Surrogate-model predictions

trigonal MgO2H2(0001)/hexagonal Na3Sb(10-10) junction; ML-r2SCAN+rVV10; interfacial work of separation: 0.4 J m⁻²
Pm-3m Ti3InN(110) on Pnma CaSnO3(010); ML-r2SCAN+rVV10 (remark: this method failed a lab check: work of separation); interfacial work of separation: 4.5 J m⁻²
cubic VN(100)/tetragonal Mo3B2(201) junction; ML-r2SCAN+rVV10; interfacial work of separation: 2.7 J m⁻²
I41/amd Sn(110) on I-42d CdSnAs2(110); ML-r2SCAN+rVV10 (remark: this method failed a lab check: work of separation); interfacial work of separation: 0.9 J m⁻²
Zr(0001) on a rock salt-structured TiN(110) substrate; ML-r2SCAN+rVV10 (remark: this method has passed no lab check, and failed one on pairs that react); interfacial work of separation: 4.2 J m⁻²
ZrSi2-type HfGe2(001)/monoclinic MoO2(10-1) junction; ML-r2SCAN+rVV10; interfacial work of separation: 1.5 J m⁻²
fcc Ag(100)/marcasite-type CuSe2(010) junction; ML-r2SCAN+rVV10; interfacial work of separation: 1.1 J m⁻²
β-Lu2Si2O7(010)/cubic Cs2SnCl6(111) junction; ML-r2SCAN+rVV10; interfacial work of separation: 0.7 J m⁻²
Im-3m Na(111) on P213 CoSi(111); ML-r2SCAN+rVV10; interfacial work of separation: 1.7 J m⁻²
SiO2(001) [I-42d]/monoclinic In2Ge2O7(010) junction; ML-r2SCAN+rVV10; interfacial work of separation: 2.1 J m⁻²
CaCu5-type YCo5(10-10)/hexagonal TaB2(10-12) junction; ML-r2SCAN+rVV10; interfacial work of separation: 4.6 J m⁻²
tetragonal Ta2Si(112)/hexagonal La(0001) junction; ML-r2SCAN+rVV10; interfacial work of separation: 3 J m⁻²
Pbcn FeAl3Si2(001) on P4/nmm LaSF(001); ML-r2SCAN+rVV10 (remark: this method failed a lab check: work of separation); interfacial work of separation: 1 J m⁻²
hexagonal PdTe(10-10)/β-ThCl4(101) junction; ML-r2SCAN+rVV10 (remark: this method failed a lab check: work of separation); interfacial work of separation: 0.3 J m⁻²
CsCl-type NdCd(110)/cubic Ca3SnO(110) junction; ML-r2SCAN+rVV10 (remark: this method failed a lab check: work of separation); interfacial work of separation: 1.1 J m⁻²